an a-Zr0.7Y0.3O1.85/GaN stack was studied in ML-r2SCAN with hybrid band edges (remark: a learned potential made the glass; this method failed a lab check), where its conduction band offset (barrier for electrons) equals 1.40 eV.
Within ML-r2SCAN with hybrid band edges, an a-Nb0.6Sc0.4O2.1/GaN stack (remark: a learned potential made the glass; this method failed a lab check) is found to have a conduction band offset (barrier for electrons) of 1.07 eV.
an a-Hf0.9Lu0.1O1.95/4H-SiC stack was studied in ML-r2SCAN with hybrid band edges (remark: a learned potential made the glass; this method failed a lab check), where its conduction band offset (barrier for electrons) equals 0.83 eV.
Within ML-r2SCAN with hybrid band edges, amorphous Nd0.8Ge0.2O1.6 on monolayer WSe2 (remark: a learned potential made the glass; this method failed a lab check; 4f levels left out) is found to have a conduction band offset (barrier for electrons) of 2.59 eV.
an a-InYO3/Ge stack was studied in ML-r2SCAN with hybrid band edges (remark: a learned potential made the glass; this method failed a lab check), where its conduction band offset (barrier for electrons) equals 0.57 eV.
Within ML-r2SCAN with hybrid band edges, an a-Y0.9La0.1O1.5/4H-SiC stack (remark: a learned potential made the glass; this method failed a lab check) is found to have a conduction band offset (barrier for electrons) of -0.14 eV.
Within ML-r2SCAN with hybrid band edges, an a-Sc0.7Mg0.3O1.35/InGaAs2 stack (remark: a learned potential made the glass; this method failed a lab check) is found to have a conduction band offset (barrier for electrons) of 2.82 eV.
Within ML-r2SCAN with hybrid band edges, amorphous HfSiO4 on monolayer MoTe2 (remark: a learned potential made the glass; this method failed a lab check) is found to have a conduction band offset (barrier for electrons) of 1.91 eV.
amorphous Nb0.8Ti0.2O2.4 on monolayer WS2 was studied in ML-r2SCAN with hybrid band edges (remark: a learned potential made the glass; this method failed a lab check), where its conduction band offset (barrier for electrons) equals -0.06 eV.
an a-Nd0.6B0.4O1.5/Si stack was studied in ML-r2SCAN with hybrid band edges (remark: a learned potential made the glass; this method failed a lab check; 4f levels left out), where its conduction band offset (barrier for electrons) equals 2.26 eV.
an a-Sn0.6Nb0.4O2.2/Si stack was studied in ML-r2SCAN with hybrid band edges (remark: a learned potential made the glass; this method failed a lab check), where its conduction band offset (barrier for electrons) equals -0.26 eV.
an a-Zn0.7Zr0.3O1.3/GaN stack was studied in ML-r2SCAN with hybrid band edges (remark: a learned potential made the glass; this method failed a lab check), where its conduction band offset (barrier for electrons) equals 0.32 eV.
amorphous Al0.6Be0.4O1.3 on 4H-SiC was studied in ML-r2SCAN with hybrid band edges (remark: a learned potential made the glass; this method failed a lab check), where its conduction band offset (barrier for electrons) equals 1.31 eV.
amorphous La0.7Al0.3O1.5 on monolayer WS2 was studied in ML-r2SCAN with hybrid band edges (remark: a learned potential made the glass; this method failed a lab check), where its conduction band offset (barrier for electrons) equals 3.32 eV.
an a-Gd0.6Sc0.4O1.5/SiGe stack was studied in ML-r2SCAN with hybrid band edges (remark: a learned potential made the glass; this method failed a lab check), where its conduction band offset (barrier for electrons) equals 2.08 eV.
Within ML-r2SCAN with hybrid band edges, an a-Lu0.7Nb0.3O1.8/4H-SiC stack (remark: a learned potential made the glass; this method failed a lab check) is found to have a conduction band offset (barrier for electrons) of -0.07 eV.
Within ML-r2SCAN with hybrid band edges, an a-Tm0.8Tb0.2O1.5/SiGe stack (remark: a learned potential made the glass; this method failed a lab check; 4f levels left out) is found to have a conduction band offset (barrier for electrons) of 2.04 eV.
Within ML-r2SCAN with hybrid band edges, amorphous Zn0.6Hf0.4O1.4 on GaN (remark: a learned potential made the glass; this method failed a lab check) is found to have a conduction band offset (barrier for electrons) of 0.65 eV.
Within ML-r2SCAN with hybrid band edges, an a-Hf0.9Sr0.1O1.9/InGaAs2 stack (remark: a learned potential made the glass; this method failed a lab check) is found to have a conduction band offset (barrier for electrons) of 2.93 eV.
Within ML-r2SCAN with hybrid band edges, an a-Ga0.9Dy0.1O1.5/Ga2AsSb stack (remark: a learned potential made the glass; this method failed a lab check; 4f levels left out) is found to have a conduction band offset (barrier for electrons) of 0.51 eV.
Within ML-r2SCAN with hybrid band edges, amorphous La0.7Ca0.3O1.35 on GaN (remark: a learned potential made the glass; this method failed a lab check) is found to have a conduction band offset (barrier for electrons) of 1.54 eV.
amorphous Ta0.9Sr0.1O2.35 on GaN was studied in ML-r2SCAN with hybrid band edges (remark: a learned potential made the glass; this method failed a lab check), where its conduction band offset (barrier for electrons) equals 1.39 eV.
an a-Lu0.9Ti0.1O1.55/MoS2 monolayer stack was studied in ML-r2SCAN with hybrid band edges (remark: a learned potential made the glass; this method failed a lab check), where its conduction band offset (barrier for electrons) equals 3.13 eV.
an a-Nd0.5Zr0.5O1.5N0.17/InAs stack was studied in ML-r2SCAN with hybrid band edges (remark: a learned potential made the glass; this method failed a lab check; 4f levels left out), where its conduction band offset (barrier for electrons) equals 2.93 eV.
Within ML-r2SCAN with hybrid band edges, amorphous Tm0.5Zr0.5O1.5N0.17 on GaN (remark: a learned potential made the glass; this method failed a lab check; 4f levels left out) is found to have a conduction band offset (barrier for electrons) of 1.30 eV.
Within ML-r2SCAN with hybrid band edges, an a-Zn0.7Y0.3O1.59N0.18/Si stack (remark: a learned potential made the glass; this method failed a lab check) is found to have a conduction band offset (barrier for electrons) of 0.17 eV.
Within ML-r2SCAN with hybrid band edges, after melting in r2SCAN, an a-La0.7Ta0.3O1.8/Si stack (remark: this method failed a lab check) is found to have a conduction band offset (barrier for electrons) of 1.79 eV.
Within ML-r2SCAN with hybrid band edges, an a-Hf0.8Ca0.2O1.8/Ge stack (remark: a learned potential made the glass; this method failed a lab check) is found to have a conduction band offset (barrier for electrons) of 2.85 eV.
Within ML-r2SCAN with hybrid band edges, an a-YScO3/GaN stack (remark: a learned potential made the glass; this method failed a lab check) is found to have a conduction band offset (barrier for electrons) of 1.53 eV.
an a-Hf0.7Ta0.3O2.15/SiGe3 stack was studied in ML-r2SCAN with hybrid band edges (remark: a learned potential made the glass; this method failed a lab check), where its conduction band offset (barrier for electrons) equals 1.91 eV.
an a-Be0.5Hf0.5O0.91P0.39/GaN stack was studied in ML-r2SCAN with hybrid band edges (remark: a learned potential made the glass; this method failed a lab check), where its conduction band offset (barrier for electrons) equals 1.33 eV.
Within ML-r2SCAN with hybrid band edges, amorphous Al0.8Ba0.2O1.02N0.25 on 4H-SiC (remark: a learned potential made the glass; this method failed a lab check) is found to have a conduction band offset (barrier for electrons) of 0.72 eV.